Estimates for ideal, clean interfaces

Li(100) grown on YN(100)
functional: ML-estimated r²SCAN+rVV10
remark: this method failed a lab check: work of separation
work of separation: 1.3 J/m²

Pm-3m RbCaF3(100) on P-3m1 CaO2H2(0001)
functional: ML-estimated r²SCAN+rVV10
work of separation: 0.5 J/m²

Th(110) grown on TbMg(110)
functional: ML-estimated r²SCAN+rVV10
work of separation: 1.6 J/m²

CuAlTe2(110) grown on tetragonal BaTiO3(210)
functional: ML-estimated r²SCAN+rVV10
work of separation: 1.1 J/m²

Ni5Ge3(110) grown on InGaN2(010) [wurtzite (10-10)]
functional: ML-estimated r²SCAN+rVV10
remark: this method failed a lab check: work of separation
work of separation: 2.7 J/m²

HfMo2(110) grown on Cr2O3(01-12)
functional: ML-estimated r²SCAN+rVV10
remark: this method failed a lab check: work of separation
work of separation: 3.3 J/m²

R-3m SrSn2As2(0001) on P4/nmm ZrSiSe(001)
functional: ML-estimated r²SCAN+rVV10
work of separation: 0.4 J/m²

Fm-3m Th(111) on P63/mmc Ta2GaC(0001)
functional: ML-estimated r²SCAN+rVV10
work of separation: 3.6 J/m²

bcc W(110) grown on V2Se9(110)
functional: ML-estimated r²SCAN+rVV10
remark: this method failed a lab check: work of separation
work of separation: 3 J/m²

VB2(10-12) grown on Ga4GeO8(001)
functional: ML-estimated r²SCAN+rVV10
remark: this method failed a lab check: work of separation
work of separation: 2.9 J/m²

NiAl(110) grown on Yb(111)
functional: ML-estimated r²SCAN+rVV10
work of separation: 2.4 J/m²

Be(0001) grown on KBr(100)
functional: ML-estimated r²SCAN+rVV10
remark: this method failed a lab check: work of separation
work of separation: 0.3 J/m²